Machine-learning estimates, not calculations

Q: What does surrogate HSE06 give for substitutional N on the Ge sublattice paired with a H atom at an interstitial site in zinc-blende SiGe (F-43m) (an ordered alloy)?
A: The binding energy with the Fermi level at the valence band's top is 1.09 eV.

Task: estimate the ML-estimated HSE06 result for F on C's site next to interstitial C in 4H-SiC (P63mc).
Answer: energy released by the reaction F_C(+1) + C_i(+1) → F_C–C_i(+2) 2.88 eV

Q: What does ML-predicted HSE06 give for F on O's site next to interstitial C in bixbyite In2O3?
A: The binding energy, neutral complex from neutral partners is 0.38 eV.

Q: What does ML-HSE06 give for the 1NN complex of the P_C substitutional defect with Hf occupying one C site in C (Fd-3m) (remark: shallow levels aren't counted)?
A: The thermodynamic +2/+1 level above the valence band is 0.34 eV.

Task: estimate the ML-predicted HSE06 result for a complex of substitutional Ta on the Ge site and a single Al atom replacing Ge at nearest-neighbour separation in α-quartz GeO2 (P3121).
Answer: energy gain upon Al_Ge(0) + Ta_Ge(+1) → Al_Ge–Ta_Ge(+1) 0.26 eV

Q: What does surrogate HSE06 give for the nearest-neighbour configuration of Ag on the In sublattice and Ge at a site normally held by In in In0.5Ga0.5As, with In and Ga in alternate (001) planes (the real alloy is mostly random)?
A: The complex binding energy with E_F at the conduction band's bottom is 0.52 eV.

Task: estimate the surrogate HSE06 result for Ti on Be's site next to interstitial vanadium (V, which isn't a vacancy) in wurtzite BeO (P63mc).
Answer: pairing energy for Ti<sub>Be</sub> (q = -1) + vanadium<sub>i</sub> (q = -1) -> (Ti<sub>Be</sub>-vanadium<sub>i</sub>) (q = -2) (isolated defects minus complex) 2.32 eV

Task: estimate the estimated r2SCAN result for vacancy-assisted Mo on Ca sites (with V_Ca) with charge -2 in CaF2 (fluorite-type).
Answer: kinetic barrier to long-range diffusion 2.33 eV

Task: estimate the surrogate HSE06 result for a nearest-neighbor pair of P replacing a Ga atom and a Be atom occupying a Ga site in zinc-blende GaSb (F-43m).
Answer: association energy for Be_Ga(-1) + P_Ga(0) → Be_Ga–P_Ga(-1) 0.12 eV

Q: What does estimated HSE06 give for a complex of La occupying one Ga site and Si substituting for Ga at nearest-neighbour separation in hexagonal GaN?
A: The neutral complex dissociation energy is 0.21 eV.

Q: What does ML-estimated HSE06 give for the Hf_Si-Zn_Si complex in β-Si3N4?
A: The binding energy (positive if they attract) (Hf_Si(0) + Zn_Si(-1) → Hf_Si–Zn_Si(-1)) is 0.24 eV.

Q: What does estimated HSE06 give for the Mo-on-Zn substitution next to the In_Zn substitutional defect in B4 ZnO?
A: The binding energy with the Fermi level at the conduction band's bottom is -0.18 eV.

Task: estimate the ML-predicted HSE06 result for As on Al's site next to Sc on Al's site in 2H-AlN.
Answer: binding energy (attraction positive) for As_Al(+2) + Sc_Al(0) → As_Al–Sc_Al(+2) 0.09 eV

Q: What does ML-estimated HSE06 give for the Cu_i-F_i complex in baddeleyite-type HfO2?
A: The binding energy (positive if they attract) (between neutral defects) is 4.36 eV.

Task: estimate the ML-HSE06 result for the O_N-W_B complex in bulk hexagonal BN.
Answer: complex binding energy, O_N(+1) + W_B(+2) → O_N–W_B(+3) -1.62 eV

Task: estimate the ML-r2SCAN result for Se(i) carrying total charge +6 in rhombohedral YOF.
Answer: rate-limiting migration barrier 2.75 eV